Surrogate-model predictions

Q: What does ML-HSE06 give for the (Se_O–Hf_Al) defect complex in rhombohedral AlLaO3 (R-3c) (remark: shallow levels aren't counted)?
A: The transition level above valence band (+5/+3) is 0.5 eV.

Task: estimate the ML-HSE06 result for the (V_Si–Ba_Si) defect complex in diamond cubic Si (Fd-3m).
Answer: binding energy (positive if they attract) (Ba_Si(+1) + v_Si(0) → Ba_Si–v_Si(+1)) 4.27 eV

Task: estimate the ML-estimated HSE06 result for the (Zn_Si–Zn_Si) defect complex in alpha-quartz SiO2 (P3_221).
Answer: binding energy (positive if they attract) (Zn_Si(-1) + Zn_Si(0) → Zn_Si–Zn_Si(-1)) 1.79 eV

Q: What does ML-predicted HSE06 give for the (Ti_Hf–Nb_Hf) defect complex in ferroelectric orthorhombic HfO2?
A: The binding energy (positive if they attract) (between neutral defects) is 0.4 eV.

Task: estimate the ML-estimated HSE06 result for the (Cr_i–In_Ga) defect complex in β-Ga2O3.
Answer: binding energy (positive if they attract) (between neutral defects) 0.11 eV

Task: estimate the surrogate HSE06 result for the (Cl_i–Sn_B) defect complex in cubic BN.
Answer: binding energy (positive if they attract) (Fermi level at the conduction band's bottom) 1 eV

Q: What does surrogate HSE06 give for the (Mg_C–B_C) defect complex in β-SiC (remark: shallow levels aren't counted)?
A: The transition level above valence band (+2/+1) is 0.34 eV.

Task: estimate the ML-estimated HSE06 result for La on Zr's site next to interstitial Zr in monoclinic ZrO2 (P21/c).
Answer: binding energy (positive if they attract) (between neutral defects) 4.4 eV

Q: What does estimated HSE06 give for the (P_Hf–In_Hf) defect complex in zircon-type HfSiO4?
A: The binding energy (positive if they attract) (In_Hf(-1) + P_Hf(-3) → In_Hf–P_Hf(-4)) is -0.68 eV.

Q: What does ML-predicted HSE06 give for the (V_N–Ba_Ga) defect complex in wurtzite GaN (P6_3mc)?
A: The binding energy (positive if they attract) (Ba_Ga(0) + v_N(+1) → Ba_Ga–v_N(+1)) is 2.27 eV.

Task: estimate the surrogate HSE06 result for the (Ni_i–Mn_i) defect complex in diamond-cubic Ge (Fd-3m) (remark: shallow levels aren't counted).
Answer: transition level above valence band (+1/0) 0.57 eV

Q: What does ML-r²SCAN give for Nb migration by the vacancy mechanism in ZnTe (F-43m) (zinc-blende, on Zn's site, paired with a vacancy of Zn, charge +1)?
A: The migration barrier is 1.67 eV.

Q: What does estimated HSE06 give for the (Ti_Ge–Ag_Ge) defect complex in argutite (GeO2)?
A: The binding energy (positive if they attract) (between neutral defects) is 0.24 eV.

Q: What does ML-predicted HSE06 give for the (O_i–Cd_Ga) defect complex in ZnGaInO4 (P2/m) (an ordered alloy)?
A: The binding energy (positive if they attract) (between neutral defects) is 0.75 eV.

Task: estimate the ML-estimated r²SCAN result for diffusion of the Cu_Ca-V_Ca complex in fluorite-type CaF2 (Fm-3m) (-2 charge state).
Answer: migration barrier 1.86 eV

Task: estimate the estimated r²SCAN result for migration of the Ni interstitial in ordered zinc-blende Si0.5Ge0.5 (F-43m) (neutral).
Answer: migration barrier 0.5 eV